Properties predicted by machine learning for known or invented materials (not simulated directly)

ML-r2SCAN run on HfP₂ in P4/mmm, neutral P monovacancy, P-rich conditions finished: E_form = 0.5 eV
ML-r2SCAN run on C₅H₇ClN₂O₃S in P1̄, neutral O monovacancy, O-rich conditions finished: E_form = 2.1 eV
ML-r2SCAN run on Na₁₂Mg₃Zr₆As₇N₇ in P3̄, neutral N monovacancy, N-rich conditions finished: E_form = 4.2 eV
ML-r2SCAN run on PtMo2Ga in P63/mmc, neutral Mo vacancy, Mo-rich finished: E_form = 1.2 eV
ML-r2SCAN run on Mg4HfW7N12 in P-31m, neutral N vacancy, N-rich finished: E_form = 2.7 eV
ML-r2SCAN run on CuCrSe₄ in P2₁/c, neutral Cu monovacancy, Cu-rich conditions finished: E_form = 0.8 eV
ML-r2SCAN run on Ti₃V₂₅Ge₆C₁₃N₉ in P4mm, neutral Ti monovacancy, Ti-rich conditions finished: E_form = 3.2 eV
ML-r2SCAN run on Cs₃Cr₂N₅ in I4₁, neutral N monovacancy, N-rich conditions finished: E_form = 1.5 eV